A fitted model's guesses for possibly hypothetical materials

According to ML-HSE06 on a learned potential's paths, Li migration by the interstitial mechanism in Li2CdSiS4 in Pmn21 (charge: 1, path: the easiest) has an E_mig of 0.4 eV.